formula; space group; method; effective mass of electrons [m₀]
Sr2Sb2O7; P-62m; ML-r2SCAN; 0.35
IrAsTe; #198; ML-r2SCAN; 0.77
SrTeO₃·H₂O; #14; ML-r²SCAN+rVV10; 1.84
CaNb₂Sb₂O₉; #139; ML-r²SCAN, without spin-orbit coupling, over all directions; 0.63
Na2In2SiS6; P2; ML-r2SCAN; 0.39
MnZrF₆·5H₂O; #5; ML-r²SCAN+U+rVV10; 20.7
Na₃GeTe₃; #14; ML-r²SCAN+rVV10; 0.73
Mg₂HgZn₂Se₅; #119; ML-r2SCAN; 0.152